crystal & theory & remark & mass density ρ$_{m}$ [g/cm³] \\
\hline
hafnium lutetium zirconium oxide glass (Hf$_{0.68}$Lu$_{0.26}$Zr$_{0.06}$O$_{1.87}$) & ML-r²SCAN+rVV10 & a learned potential made the glass & 9.20 \\
AlZrON glass (38.3 at.% Al, 5.2 at.% Zr, 33.9 at.% O and 22.6 at.% N) & ML-r²SCAN+rVV10 & a learned potential made the glass & 3.48 \\
S-Te-Sb-Se glass (29 at.% Te, 12 at.% Sb and 3 at.% Se, balance S) & ML-r²SCAN+rVV10 & a learned potential made the glass & 4.05 \\
amorphous Ta67Sr33 oxynitride with 46% N & ML-r²SCAN+rVV10 & a learned potential made the glass & 7.37 \\